Learned estimates of DFT results for possibly hypothetical materials (not simulated directly).

formula & space group & theory & real part of the refractive index for E ∥ c at 589 nm \\
\hline
Bi1 Co1 O6 W1 & P42nm & ML-r2SCAN+U shifted to the HSE06 gap & 2.71 \\
Cr2 Se6 Sn1 Zn1 & R3 & ML-r2SCAN shifted to the HSE06 gap & 3.88 \\
Bi1 Ga1 O3 & P63/mmc & ML-r2SCAN shifted to the HSE06 gap & 2.34 \\
Sr2SnTe2S2 & P21/m & ML-r2SCAN+rVV10 shifted to the HSE06 gap & 3.18 \\
Ba8 Pt4 S1 Se3 & R-3m & ML-r2SCAN shifted to the HSE06 gap with spin–orbit coupling & 3.26 \\
Co1 Ga6 O12 Pb2 & Pca21 & ML-r2SCAN+U shifted to the HSE06 gap & 1.98 \\
Hg1 Na2 Se4 Sn1 & I-42m & ML-r2SCAN+rVV10 shifted to the HSE06 gap & 3.12 \\
La3AuFeS7 & P63 & ML-r2SCAN shifted to the HSE06 gap & 2.89 \\
CuNbSe2 & R3m & ML-r2SCAN shifted to the HSE06 gap & 4.22 \\
Al1 Bi1 Mg2 S5 & Cmc21 & ML-r2SCAN shifted to the HSE06 gap with spin–orbit coupling & 2.87 \\
Br3 C2 N2 Rb1 & P21 & ML-r2SCAN+rVV10 shifted to the HSE06 gap & 1.77 \\
Na2 O8 S2 Sn1 & R-3m & ML-r2SCAN shifted to the HSE06 gap & 1.79 \\
Ag2 Cl1 F12 K1 Pd4 & P1 & ML-r2SCAN shifted to the HSE06 gap & 2.60 \\
B1 Na3 O8 P2 & C2/c & ML-r2SCAN shifted to the HSE06 gap & 1.54 \\
Cd1 N8 Na4 U3 & R-3m & ML-r2SCAN shifted to the HSE06 gap & 2.32 \\
As2 Si1 Sr1 & I-42d & ML-r2SCAN+rVV10 shifted to the HSE06 gap & 3.36 \\